# Predictions of a model fitted to DFT for real and hypothetical materials

With ML-r2SCAN with HSE06 band edges, we obtain for the N vacancy in trigonal ordered In0.25Al0.75N (No. 156) (remark: further charges may be stable) a transition level above valence band (+1/0) of 2.9 eV.

Calculations on the (10-1) face of monoclinic RhOBr3 (No. 14) with ML-r2SCAN yield an ionization potential of 6.7 eV.

With ML-r2SCAN+rVV10, we obtain for the TaS2/monolayer SnO contact a unrelaxed work of separation of 0.3 J/m².

With ML-r2SCAN+rVV10, we obtain for hexagonal Ti(0001)/hexagonal Y5Ge3(0001) (remark: this method failed a lab check) a work of separation of 3.0 J/m².

With ML-r2SCAN+rVV10, we obtain for amorphous Cu89Ge11 oxynitride with 47% N (remark: a learned potential made the glass) a formation energy of -0.4 eV/atom.

With ML-r2SCAN, we obtain for trigonal Lu29Si8C8N30 (No. 164) a shear modulus of 135 GPa.

With ML-r2SCAN, we obtain for the (110) surface of Tb2O2Te (I4/mmm) (remark: 4f levels left out) an ionization potential of 4.0 eV.

Calculations on rhombohedral InSe(0001) with an orthorhombic NbB(010) overlayer with ML-r2SCAN+rVV10 with HSE06 band edges (remark: this method failed a lab check) yield an electron barrier of 0.5 eV.

Calculations on the (0001) surface of Mg2In2S5 (P-3m1) (from the bulk band edges) with ML-r2SCAN+rVV10 yield an ionization potential of 5.7 eV.

With ML-r2SCAN, we obtain for a-Zr0.48Hf0.43Nb0.09Ox (remark: a learned potential made the glass) a static dielectric constant of 22.

Calculations on the Ta3Au/GaAs(001) interface with ML-r2SCAN yield an interface energy of 0.8 J/m².

Calculations on trigonal MnInAlF6 (No. 149) with ML-HSE06 yield an electronic permittivity of 2.3.

With ML-HSE06, we obtain for a-Ge–Si–Sb–S (23 at.% Ge, 43 at.% Si, 22 at.% Sb and 12 at.% S) (remark: a learned potential made the glass) an estimated gap without tail states of 1.6 eV.

Calculations on monoclinic K8La7ScS16 (No. 9) with ML-r2SCAN+rVV10 (remark: without LO-TO splitting) yield a highest zone-center phonon frequency of 298 cm⁻¹.

Calculations on W on Ta's site in CaGaTaO5 (C2/c) with ML-HSE06 (remark: further charges may be stable) yield a transition level above valence band (0/-1) of 4.4 eV.

With ML-RPBE, we obtain for the (10-10) face of hexagonal YPd2Ga (No. 194) an adsorption energy of O by RPBE of -1.6 eV.